Estimates, from a fitted model

Columns: ML-estimated fundamental band gap [eV]; ML-estimated indentation hardness [GPa]; ML-estimated modulus of compression [GPa]
BaMgGe0.9Si0.1S4: 3.49, 2.57, 37.1
KSc(PC3)2: 1.78, 6.8, 56
AgC3Br0.06O4N0.94: 3.38, 2.27, 21.4
Bi1 P1 Rb2 Se5: 1.57, 0.98, 18.1
CrBr1.5Cl1.5: 1.87, 1.78, 18.9
RbAlTe2: 2.61, 0.95, 16.4
La2 S4 Zn1: 2.74, 2.96, 64
LiAsCuO4: 3.03, 5.7, 71